| crystal | space group | case | method | remark | result |
|---|---|---|---|---|---|
| MgAl3O | Pmm2 | - | ML-r2SCAN meta-GGA | - | estimated band gap 0.00 eV |
| amorphous Zr68Co8W10Na14 | - | - | ML-r2SCAN meta-GGA | a learned potential made the glass; the modulus is about 15% above a fully relaxed glass's | Young's modulus 55 GPa |
| GaSb/HgMgSe (Hg content 62.5%) heterojunction on ZnTe(001) | - | - | ML-HSE06 + spin-orbit coupling | this method failed a lab check | hole barrier from the first layer into the second 1.18 eV |
| Ta₅Si₃(110) contact on TiO₂(112) [I4₁/amd] | - | - | ML-r2SCAN+rVV10 with HSE06 band edges | this method failed a lab check | electron barrier 0.18 eV |
| crystalline Mo3HfN4 on amorphous ZrO2 with 2 O/nm² between them | - | - | ML-r2SCAN meta-GGA | a learned potential made the glass | unrelaxed work of separation 3.76 J/m² |
| P63mc ZnS(10-10) [4H polytype] on P-6m2 WC(10-10) | - | - | ML-r2SCAN+rVV10 | this method failed a lab check | work of separation 1.03 J/m² |
| Ba2Sn | Pnma | Cr on Sn's site | ML-r2SCAN with HSE06 band edges | further charges may be stable | transition level above valence band (+1/0) 0.06 eV |
| TiSiO₄ | #65 | neutral vacant O site, O-rich growth conditions | ML-HSE06 hybrid DFT | - | defect formation energy 5.01 eV |
| Sc₃SiB₅(011) slab | #38 | - | an ML model of the study of adsorption in HSE06+D4 (starting from r2SCAN's structures) | - | adsorption energy of O by HSE06+D4 -2.64 eV |
| Ca₈Pt | #225 | - | ML-r2SCAN meta-GGA | - | energy of formation -0.25 eV/atom |
| amorphous Si42Ta40Sc18 oxide | - | - | an ML model of a learned potential | - | density 4.55 g/cm³ |
| TaO₂(100) grown on AlAs(110) | - | - | ML-r2SCAN+rVV10 | this method failed a lab check | work of separation 1.00 J/m² |
| W(110)/ML PtTe₂ | - | - | ML-r2SCAN+rVV10 with HSE06 band edges | this method failed a lab check | electron barrier 1.06 eV |
| KBiSi₂O₄ | #164 | - | ML-r2SCAN meta-GGA | - | bulk modulus 48.5 GPa |
| NZP-type SrZr₄(PO₄)₆ | - | - | ML-r2SCAN meta-GGA | without LO-TO splitting | top optical phonon 1222 cm-1 |
| Zr₄InSnN₂ | #166 | - | ML-r2SCAN meta-GGA | - | shear modulus 76 GPa |